Surrogate-model predictions

When Be on Cd's site next to Ga on Cd's site in zinc-blende CdTe (space group F-43m) is calculated with surrogate HSE06, the association energy (> 0 is attractive) for (Be_{Cd}–Ga_{Cd})• formed from Be_{Cd}× + Ga_{Cd}• is 0.04 eV. When Ba incorporated on the Ti sublattice complexed with Mg incorporated on the Ti sublattice in rutile TiO₂ (space group P4₂/mnm) is calculated with ML-estimated HSE06, the association energy (> 0 is attractive) for (Ba_{Ti}–Mg_{Ti})′′′′ formed from Ba_{Ti}′′ + Mg_{Ti}′′ is -0.16 eV. When Zn on Si's site next to a vacancy of Ge in zinc-blende SiGe (space group F-43m) (an ordered alloy) is calculated with ML-HSE06, the association energy (> 0 is attractive) for (Zn_{Si}–V_{Ge})× formed from Zn_{Si}× + V_{Ge}× is 1.51 eV. We ran estimated HSE06 on P incorporated on the Si sublattice complexed with Cr in an interstitial position in 4H-SiC and found that its association energy (> 0 is attractive) for (P_{Si}–Crᵢ)•• formed from P_{Si}• + Crᵢ• is -0.33 eV. We ran ML-estimated HSE06 on Al incorporated on the Zr sublattice complexed with Li incorporated on the Zr sublattice in ordered Hf₀.₅Zr₀.₅O₂ (space group Pc) (an ordered alloy) and found that its association energy (> 0 is attractive) for (Al_{Zr}–Li_{Zr})′ formed from Al_{Zr}′ + Li_{Zr}× is 1.14 eV. When F incorporated on the O sublattice complexed with Li in an interstitial position in quartz-type GeO₂ is calculated with surrogate HSE06, the association energy (> 0 is attractive) for (F_{O}–Liᵢ)•• formed from F_{O}• + Liᵢ• is -0.62 eV. When Ta incorporated on the Sn sublattice complexed with Fe in an interstitial position in rutile SnO₂ is calculated with estimated HSE06, the association energy (> 0 is attractive) for (Ta_{Sn}–Feᵢ)• formed from Ta_{Sn}• + Feᵢ× is 0.17 eV. When interstitial F next to interstitial Mn in 2H-WS2 (space group P63/mmc) is calculated with estimated HSE06, the association energy (> 0 is attractive) for (Fᵢ–Mnᵢ)× formed from Fᵢ′ + Mnᵢ• is 0.65 eV. We ran estimated HSE06 on As incorporated on the Hf sublattice complexed with Y incorporated on the Hf sublattice in monoclinic HfO₂ and found that its association energy (> 0 is attractive) for (As_{Hf}–Y_{Hf})′′ formed from As_{Hf}′ + Y_{Hf}′ is -0.02 eV. We ran ML-estimated HSE06 on Fe incorporated on the B sublattice complexed with a vacancy on the B sublattice in h-BN (space group P6₃/mmc) and found that its association energy (> 0 is attractive) for (Fe_{B}–V_{B})′′ formed from Fe_{B}′ + V_{B}′ is 1.87 eV. When Ta incorporated on the Zr sublattice complexed with N in an interstitial position in monoclinic ZrO₂ is calculated with surrogate HSE06, the association energy (> 0 is attractive) for (Ta_{Zr}–Nᵢ)′′ formed from Ta_{Zr}× + Nᵢ′′ is 0.35 eV. We ran ML-estimated HSE06 on Sr on Be's site next to Zr on Be's site in wurtzite BeO (space group P63mc) and found that its association energy (> 0 is attractive) for neutral pair from neutral constituents is 0.73 eV. When a substitutional Sc impurity complexed with Cu in an interstitial position in diamond cubic Si (space group Fd-3m) is calculated with ML-predicted HSE06, the association energy (> 0 is attractive) for neutral pair from neutral constituents is 1.61 eV. When Nb on Si's site next to interstitial O in β-Si3N4 (space group P63/m) is calculated with ML-HSE06, the association energy (> 0 is attractive) for neutral pair from neutral constituents is 2.25 eV. We ran ML-estimated HSE06 on As incorporated on the P sublattice complexed with F in an interstitial position in zincblende GaP (space group F-43m) and found that its association energy (> 0 is attractive) for (As_{P}–Fᵢ)′ formed from As_{P}× + Fᵢ′ is 0.08 eV. When Cu in an interstitial position complexed with Cu in an interstitial position in sapphire (Al₂O₃) is calculated with ML-predicted HSE06, the association energy (> 0 is attractive) for Fermi energy at mid-gap is 0.05 eV. We ran estimated HSE06 on Hf incorporated on the Y sublattice complexed with Zn incorporated on the Y sublattice in cubic Y₂O₃ and found that its association energy (> 0 is attractive) for (Hf_{Y}–Zn_{Y})′′ formed from Hf_{Y}′ + Zn_{Y}′ is 0.8 eV. When As on O's site next to Hf on Si's site in α-quartz SiO2 (space group P3221) is calculated with ML-HSE06, the association energy (> 0 is attractive) for (As_{O}–Hf_{Si})′ formed from As_{O}′ + Hf_{Si}× is 0.42 eV. When Ag incorporated on the Zn sublattice complexed with P incorporated on the S sublattice in zincblende ZnS (space group F-43m) is calculated with surrogate HSE06, the association energy (> 0 is attractive) for neutral pair from neutral constituents is 0.96 eV. When F on O's site next to S on O's site in ZrSiO4 (space group I41/amd) is calculated with ML-predicted HSE06, the association energy (> 0 is attractive) for (F_{O}–S_{O})••••• formed from F_{O}• + S_{O}•••• is -1.01 eV. We ran surrogate HSE06 on Na incorporated on the In sublattice complexed with a vacancy on the In sublattice in cubic In₂O₃ and found that its association energy (> 0 is attractive) for (Na_{In}–V_{In})′′ formed from Na_{In}′′ + V_{In}× is 0.71 eV. When Y incorporated on the Ce sublattice complexed with Co in an interstitial position in ceria (CeO₂) (space group Fm-3m) is calculated with ML-HSE06, the association energy (> 0 is attractive) for (Y_{Ce}–Coᵢ)••• formed from Y_{Ce}× + Coᵢ••• is 0.99 eV. We ran estimated HSE06 on a vacancy on the Ga sublattice complexed with a N interstitial in wurtzite GaN and found that its association energy (> 0 is attractive) for (V_{Ga}–Nᵢ)′ formed from V_{Ga}′′ + Nᵢ• is 3.82 eV. We ran ML-estimated HSE06 on P incorporated on the Se sublattice complexed with Co in an interstitial position in zincblende ZnSe (space group F-43m) and found that its association energy (> 0 is attractive) for (P_{Se}–Coᵢ)× formed from P_{Se}′ + Coᵢ• is 0.75 eV. When Ga incorporated on the Al sublattice complexed with H in an interstitial position in 2H-AlN is calculated with ML-estimated HSE06, the association energy (> 0 is attractive) for neutral pair from neutral constituents is -0.02 eV. We ran estimated HSE06 on a substitutional Al impurity complexed with a substitutional Zn impurity in diamond-cubic Ge (space group Fd-3m) and found that its association energy (> 0 is attractive) for (Al_{Ge}–Zn_{Ge})′′ formed from Al_{Ge}′ + Zn_{Ge}′′ + h⁺ is -0.41 eV. When a substitutional Be impurity complexed with Na in an interstitial position in C (space group Fd-3m) is calculated with surrogate HSE06, the association energy (> 0 is attractive) for neutral pair from neutral constituents is 6.55 eV. When Lu incorporated on the Zn sublattice complexed with S incorporated on the O sublattice in zincite (ZnO) is calculated with surrogate HSE06, the association energy (> 0 is attractive) for Fermi energy at the conduction band edge is -0.22 eV. We ran ML-estimated HSE06 on Sn on Ga's site next to interstitial Li in zinc-blende GaAs (space group F-43m) and found that its association energy (> 0 is attractive) for (Sn_{Ga}–Liᵢ)•• formed from Sn_{Ga}• + Liᵢ• is -0.32 eV. When Zr on Mo's site next to interstitial Cl in 2H-MoS2 (space group P63/mmc) is calculated with ML-HSE06, the association energy (> 0 is attractive) for Fermi energy at mid-gap is 1.3 eV. When As incorporated on the O sublattice complexed with Ga incorporated on the Mg sublattice in rocksalt MgO is calculated with ML-predicted HSE06, the association energy (> 0 is attractive) for Fermi energy at mid-gap is 1.36 eV. We ran ML-predicted HSE06 on Mg on W's site next to Nb on W's site in 2H-WSe2 (space group P63/mmc) and found that its association energy (> 0 is attractive) for (Mg_{W}–Nb_{W})′′ formed from Mg_{W}′ + Nb_{W}′ is -0.28 eV.